Estimates, from a fitted model

For each compound: ML-estimated fundamental band gap [electron-volts]; ML-estimated bulk modulus [GPa]; ML-estimated volume per atom [Å³]; ML-estimated highest phonon frequency [cm⁻¹]; ML-estimated Debye θ [K]
HfCaS<sub>3</sub>: 2.33, 74, 21.8, 380, 314
HgRb<sub>2</sub>Ge<sub>3</sub>Se<sub>8</sub>: 2.15, 19.4, 29.7, 320, 155
FeMgW3O8: 1.12, 175, 10.97, 780, 427
SrCuS2: 1.39, 58, 20.9, 340, 295
BaTl2S2: 2.11, 27.1, 30.3, 240, 144
MgEuSiSe<sub>4</sub>: 2.40, 40.1, 26.0, 430, 225
Nd<sub>0.9</sub>Gd<sub>0.1</sub>BV<sub>2</sub>S<sub>8</sub>: 1.66, 40.3, 21.4, 760, 264
Bi<sub>2</sub>AuBrO<sub>4</sub>: 2.05, 55, 17.72, 630, 193